Surrogate-model predictions

At the estimated DFT-HSE06 level, diffusion of interstitial Ga in corundum aluminium oxide (singly negative) shows a migration barrier of 1.55 eV.
According to ML-estimated DFT-r2SCAN, diffusion of interstitial Ta in zinc blende cadmium(II) telluride (doubly positive) has a migration barrier of 1.23 eV.
At the estimated DFT-HSE06 level, diffusion of interstitial Ta in β-trisilicon tetranitride (singly positive) shows a migration barrier of 0.98 eV.
At the surrogate DFT-r2SCAN level, As migration by the interstitial mechanism in La2O3 (P-3m1) (hexagonal, charge +5) shows a migration barrier of 2.07 eV.
At the ML-DFT-r2SCAN level, vacancy-assisted diffusion of substitutional Bi on Si sites in 3C-carborundum (doubly positive) shows a migration barrier of 6.77 eV.
According to ML-estimated DFT-r2SCAN, Cl migration by the vacancy mechanism in ZrO2 (P21/c) (monoclinic, on O's site, paired with a vacancy of O, charge -1) has a migration barrier of 2.93 eV.
At the estimated DFT-r2SCAN level, diffusion of interstitial Sb in fluorite-type calcium difluoride (net charge +5) shows a migration barrier of 3.02 eV.
According to ML-DFT-r2SCAN, diffusion of interstitial Ar in zircon-type hafnium orthosilicate (net charge 0) has a migration barrier of 0.18 eV.
According to ML-DFT-r2SCAN, vacancy-assisted diffusion of substitutional As on O sites in wurtzite beryllia (singly positive) has a migration barrier of 3.29 eV.
At the ML-predicted DFT-HSE06 level, diffusion of interstitial K in hexagonal boron nitride (singly positive) shows a migration barrier of 0.3 eV.
According to ML-estimated DFT-r2SCAN, vacancy-assisted diffusion of substitutional H on C sites in diamond-cubic carbon (singly positive) has a migration barrier of 3.57 eV.
At the estimated DFT-r2SCAN level, diffusion of interstitial Sb in zinc blende ZnTe (triply positive) shows a migration barrier of 1.16 eV.